| Compound | Symmetry | Functional | Imaginary part of the dielectric constant due to interband transitions at 3 eV |
|---|---|---|---|
| La3YV8Sn4 | P6_3mc, #186 | ML-DFT (r2SCAN) | 16 |
| UVP | P4/nmm, #129 | ML-DFT (r2SCAN) | 16 |
| Zr3Ni4Pt2 | P-62m, #189 | ML-DFT (r2SCAN) | 18 |
| Nb4In2Rh8Au | P-42_1m, #113 | ML-DFT (r2SCAN) | 25 |
| OHfZn4 | Immm, #71 | ML-DFT (r2SCAN) | 15 |
| ZrMn3 | Pm-3m, #221 | ML-DFT (r2SCAN) | 13 |
| Sr2PdAl3 | P6_3/mmc, #194 | ML-DFT (r2SCAN) | 11 |
| Rh6Al | C2/m | ML-DFT (r2SCAN) | 15 |
| Fe3Sn2Au | P4/mmm | ML-DFT (r2SCAN) | 13 |
| Mg8Ga2Co | C2/m, #12 | ML-DFT (r2SCAN) | 13 |
| BaPd6Sb2 | Immm, #71 | ML-r2SCAN+rVV10 | 9 |
| ScAgZn4 | P4/m, #83 | ML-DFT (r2SCAN) | 14 |
| Ti2Fe2Os3Ru | I-4m2, #119 | ML-DFT (r2SCAN) | 30 |
| TaRhP | Pnma, #62 | ML-DFT (r2SCAN) | 18 |
| SrCa2La | R-3m, #166 | ML-DFT (r2SCAN) | 3.3 |
| Sr3PdAg8 | Cmcm, #63 | ML-DFT (r2SCAN) | 4.2 |